Surrogate-model predictions

Q: What does ML-estimated r²SCAN+rVV10 give for P63/mmc VP(10-10) on Pm-3m HfIr3(100)?
A: The work of separation is 4.61 J/m².

Task: estimate the ML-estimated r²SCAN+rVV10 result for Cmcm SrSn(001) on Fm-3m Ca(110).
Answer: work of separation 1.12 J/m²

Task: estimate the ML-estimated r²SCAN+rVV10 result for hexagonal WC(10-10) grown on orthorhombic CaH2(001) (remark: this method failed a lab check: work of separation).
Answer: work of separation 1.54 J/m²

Task: estimate the ML-estimated r²SCAN+rVV10 result for hexagonal MnBi(10-10) grown on hexagonal NiAs(10-10).
Answer: work of separation 1.25 J/m²

Q: What does ML-estimated r²SCAN+rVV10 give for Fm-3m PtIn2(111) on I41md NbP(001)?
A: The work of separation is 2.81 J/m².

Task: estimate the ML-estimated r²SCAN+rVV10 result for monoclinic GdTaO4(11-1) grown on cubic CaO(100).
Answer: work of separation 1.1 J/m²

Q: What does ML-estimated r²SCAN+rVV10 give for hexagonal NbGe2(10-10) grown on cubic Nb3Au(100)?
A: The work of separation is 4.23 J/m².

Task: estimate the ML-estimated r²SCAN+rVV10 result for Fm-3m Li2Te(110) on P-43m Cu3NbSe4(110).
Answer: work of separation 0.61 J/m²

Task: estimate the ML-estimated r²SCAN+rVV10 result for cubic Cu3NbSe4(110) grown on orthorhombic CaTiO3(001).
Answer: work of separation 0.84 J/m²

Q: What does ML-estimated r²SCAN+rVV10 give for RuAl(110)/TiAl-terminated Ti3AlC(111) (remark: this method has passed no lab check, and failed one on pairs that react)?
A: The work of separation is 4.83 J/m².

Task: estimate the ML-estimated r²SCAN+rVV10 result for orthorhombic Ag2BaSnSe4(001) grown on tetragonal Na2HgO2(110).
Answer: work of separation 0.3 J/m²

Task: estimate the ML-estimated r²SCAN+rVV10 result for tetragonal FeNi(100) grown on orthorhombic CaH2(001) (remark: this method failed a lab check: work of separation).
Answer: work of separation 1.76 J/m²